# Estimates from a network trained on simulations

Formula	Symmetry	System	Functional	Remark	Result
Ba2AlZn2Ga9Sb	C2/m	-	ML-r²SCAN	-	estimated energy band gap 0.00 eV
NdCoB4	Pbam	-	ML-r²SCAN	4f levels left out	estimated energy band gap 0.00 eV
V2InC	P6_3/mmc	paired In-on-V and V-on-In antisites, charge: 0	ML-r²SCAN	-	ΔE for site exchange of a nearby atom pair 3.58 eV
Rb2ZrTe3O12	R-3m	-	ML-r²SCAN	-	K0 114 GPa
SiO2/In2O3-doped ZnO glass (13.3 mol% SiO2 and 10.5 mol% In2O3)	-	-	ML-r2SCAN+rVV10	a learned potential made the glass	density 5.44 g/cc
YIr6Si4	P-6m2	(0001) surface	an ML model of the study of adsorption in HSE06+D4 (starting from r2SCAN's structures)	-	HSE06-D4 adsorption energy of H2O -1.16 eV
Na2CaTaSb3	Pnma	-	ML-r²SCAN	-	ΔHf -0.53 eV atom⁻¹
Cs2NdScS4	P2/c	(11-1) surface	ML-r²SCAN	4f levels left out	ionisation energy 4.35 eV
BaCu2S2	P-3m1	Cl on S's site, in the growth that favours it most	ML-r2SCAN with HSE06 band edges	further charges may be stable	formation energy ΔEf with the Fermi level at the center of the bandgap 1.57 eV
1L-BiOI/Ag(100) interface	-	-	ML-r2SCAN+rVV10 with HSE06 band edges	this method failed a lab check	n-type Schottky barrier height -0.57 eV
cubic NaCl(100)/orthorhombic RuSb2(110) heterostructure, fit 2	-	-	ML-r2SCAN+rVV10 with HSE06 band edges	-	valence band offset ΔEv (positive if lower in the substrate) -2.80 eV
HgSb	R-3m	(12-32) surface	ML-r2SCAN+rVV10	-	workfunction 4.44 eV